Machine-learning estimates, not calculations

formula	functional	remark	ideal work of separation [J/m2]
hexagonal Mg (0001)/cubic Cu3NbS4 (110) stack	surrogate r2SCAN+rVV10	this method failed a lab check: work of separation	1
L12 HfIr3 (100)/cubic Laves phase HfMo2 (100) stack	surrogate r2SCAN+rVV10	-	6.26
tetragonal Ti5Si4 (001)/orthorhombic SrCaGe (100) stack	surrogate r2SCAN+rVV10	this method failed a lab check: work of separation	1.69
Ni(001) on Ta-ended Ta2N(0001) (ε-Fe2N structure)	surrogate r2SCAN+rVV10	this method has passed no lab check, and failed one on pairs that react	5.65
monoclinic TaSe3 (10-2)/B2 YAg (110) stack	surrogate r2SCAN+rVV10	-	1.96
CsCl-type TbZn (110)/hexagonal MnTe (0001) stack	surrogate r2SCAN+rVV10	this method failed a lab check: work of separation	1.38
Fm-3m Co2MnSi(111) on F-43m GaAs(110)	surrogate r2SCAN+rVV10	this method failed a lab check: work of separation	2.5
In (101) on a rutile-structured SnO2 (110) substrate	surrogate r2SCAN+rVV10	this method failed a lab check: a work of adhesion's change between two substrates	1.29
tetragonal TiAl3 (112)/NaTl-type LiGa (111) stack	surrogate r2SCAN+rVV10	-	1.32
monoclinic BiO2 (11-1)/cubic AlSb (110) stack	surrogate r2SCAN+rVV10	-	1.98
Pnma Ni3B(010) on Pm-3m VTc(110)	surrogate r2SCAN+rVV10	-	5.31
hexagonal TaSi2 (0001)/hexagonal Co (0001) stack	surrogate r2SCAN+rVV10	-	4.53